# A fitted model's guesses for real and hypothetical materials (not first-principles results)

When Ba₁₅Hf₄In₅Ir₆O₄₅ (Pm) is calculated with ML-DFT (r2SCAN), the bulk modulus K is 144 GPa.

When Nb₂GeSi₂As (P4mm) is calculated with ML-DFT (r2SCAN), the bulk modulus K is 162 GPa.

We ran ML-DFT (r2SCAN) on ZrRh2Ru2 (P4/nmm) and found that its bulk modulus K is 254 GPa.

We ran ML-DFT (r2SCAN) on K₂Pd(CO₃)₂ (C2/m) and found that its bulk modulus K is 37.6 GPa.